Values estimated by a neural network (not first-principles results)

C11H11CdNO5 (space group P-1) | ML-r2SCAN+rVV10 | elastic constant (C13): 17 GPa
C6H8ClCuN2 (space group C2/c, no. 15) | ML-r2SCAN+rVV10 | elastic constant (C13): 12 GPa
AgTa2N2H4S (space group P-1) | ML-r2SCAN+rVV10 | elastic constant (C13): 34 GPa
Nd4GeSeS2 (space group P2/m) | ML-DFT-r2SCAN | elastic constant (C13): 54 GPa
CrNi6Al (space group P4/mmm, no. 123) | ML-DFT-r2SCAN | elastic constant (C13): 162 GPa
Sr3Ti2O7 (space group I4/mmm, no. 139) | ML-DFT-r2SCAN | elastic constant (C13): 92 GPa
Ti4W2Ge5 (space group Ibam, no. 72) | ML-DFT-r2SCAN | elastic constant (C13): 88 GPa
YVAg6 (space group P4/mmm, no. 123) | ML-DFT-r2SCAN | elastic constant (C13): 79 GPa